Estimates, from a fitted model

# ML-estimated melting point [K]; ML-estimated volume per atom [Å³]; ML-estimated heat conductivity [W/mK]; ML-estimated polycrystalline bulk modulus [GPa]
Rb3BiH6 | 602, 22.0, 1.20, 11.7
CuAsS2 | 767, 19.07, 1.79, 51
Ba2V3CrO10 | 1620, 14.04, 1.74, 66
CsRePdO6 | 1068, 17.28, 2.83, 41.2
Ta(IF)2 | 842, 25.0, 1.33, 26.7
Br4Zr | 593, 33.3, 0.93, 10.6
Pr26Al9Ru8 | 1032, 26.7, 0.86, 57
Ge4As3 | 733, 21.6, 5.9, 49.0
Li3O10 | 500, 9.90, 3.42, 28.4
La4Ge5I4Br12 | 724, 33.5, 0.488, 20.5
As2Se2O3 | 515, 19.62, 1.94, 17.8
Rb5CeMnCl10 | 875, 32.2, 0.68, 19.8
Cu2GeF6 | 721, 13.00, 1.74, 36.2
K8SnO6 | 1147, 19.64, 1.70, 39.2
Pr3B2Sb5 | 1516, 25.2, 7.3, 72
BaLa2NiS5 | 1793, 23.6, 1.05, 60
Zn2PCl0.66I0.34 (Pnma) | 1146, 22.8, 1.92, 46.3
AsBr2IF6 (Cmce, no. 64) | 351, 20.7, 0.92, 10.7
Ga4CO4 | 1675, 13.92, 8.9, 110
Pd0.74Pt0.26 | 1816, 14.80, 66, 220
NbP4 | 1422, 16.58, 8.4, 113
KCaCl3 | 968, 28.6, 1.88, 23.7
GaAuTe2 | 976, 28.8, 2.21, 49.9
PO2 | 613, 13.53, 5.0, 25.5